To the reader: each result here is what a machine-learned model estimates the named functional would give, not a calculation or measurement. Some random noise has been added.

Within ML-estimated r2SCAN, the best-site segregation energy (interface minus semiconductor interior) for interstitial Co located at the Si(110)/HfOs boundary (remark: an idealized interface) comes to about -2.9 eV.
We consider interstitial Hf in the interfacial region of WGe2/Si(001) (remark: an idealized interface), for which the ML-estimated r2SCAN bulk-to-interface transfer energy (dopant energy at the best interface site minus that in the semiconductor) is -3.2 eV.
We report the ML-estimated r2SCAN interface segregation energy (lowest-energy interface site minus semiconductor bulk site) for the Mn interstitial where Yb meets Si(001) (remark: an idealized interface) as -1.6 eV.
The ML-estimated r2SCAN value of the segregation energy (energy change on moving the dopant from inside the semiconductor to its most stable interface site) for the Sn-on-Ge substitution where Cr3Ge meets Ge(111) (remark: an idealized interface) is -0.2 eV.
